# Approximate values from a learned model for known or invented materials

CaZrBi2 (space group R-3m) | ML-r2SCAN+rVV10 | rigidity modulus: 32 GPa
amorphous Si₂₉.₄Y₄.₈O₆₅.₉ | an ML model of a learned potential | mass density ρm: 2.5 g/cm^3
film of PdGa on GaN(0001̄) | ML-r2SCAN meta-GGA | interfacial energy per unit area (γ_int): 1.6 J m⁻²
MoRh on amorphous SiO2 | ML-r2SCAN meta-GGA (remark: a learned potential made the glass; this method failed a lab check) | effective work function: 4.3 eV
Re(101̄0)/ML MoSi₂N₄ | ML-r2SCAN+rVV10 with HSE06 band edges (remark: this method failed a lab check) | n-type Schottky barrier: 0.2 eV
Yb₂(CN₂)₃ (space group R3̄c) | ML-r2SCAN meta-GGA | estimated VBM–CBM gap: 0.4 eV
Mn2FeRu (space group F-43m), neutral Ru vacancy, Ru-rich | ML-r2SCAN meta-GGA | E_f: 1.4 eV
film of Zr₂Rh on CdS(101̄0) | ML-r2SCAN with HSE06 band edges (remark: this method failed a lab check) | n-type Schottky barrier: 0.0 eV